Estimates, from a fitted model

For each compound: ML-estimated energy of formation [eV/atom]; ML-estimated Debye temperature θ_D [kelvins]; ML-estimated volume per atom [Å³]
PCl₅ = -0.75 160 28.0
NaClO₂F₂ = -1.02 260 14.66
Ga₀.₁₃Mn₁.₈₇O = -1.27 440 11.90
Hf0.95Ti0.05C0.98 (Fm-3m) = -1.08 570 12.69
Zr₂Nb = -0.06 180 21.3
SrP₇ = -0.38 320 21.6
CdRb₄F₆ = -2.79 230 20.4
AlC₂ = 0.19 650 10.69
MgN₆ = 0.21 390 13.28
GaS₂ (Cmcm) = -0.72 260 22.2
YCs₃H₆ = -0.41 180 23.8
Cs₃Sb₁.₉Bi₀.₁Cl₉ = -1.59 150 33.2
PPt₃ = -0.37 200 14.71
SnCu₄ = -0.03 290 13.60
Sr2Sc2O5 = -3.57 470 14.52
BiEu = -1.06 150 34.8
BeSi₂Pt = -0.45 410 13.23
SnMgO₃ = -2.44 560 11.13
MgH₆SeO₇ = -1.32 420 9.52
AlLaTbH₉ = -0.46 460 9.89
SmPr₂Rb₆Cl₁₅ = -2.50 170 32.3
CoGa₀.₄Rh₁.₆O₄ = -1.26 430 10.55
Mg₈As (P4₂/mnm) = -0.20 360 22.3
NH4Ga(SeO4)2 = -1.02 320 11.23
Bi₃AlI₆Cl₆ = -0.83 120 36.2
ordered Ba₀.₅Sr₀.₅CO₃ = -2.53 350 13.92
CaLiF₃ = -3.82 550 11.06
DySbF₈ = -3.09 280 14.61
KAgS = -0.79 220 24.4
CrPrOSe₂ = -2.00 290 18.45
Pd₂Zr = -0.77 240 16.81
Ga1.21Te1.5S0.5 = -0.61 210 29.0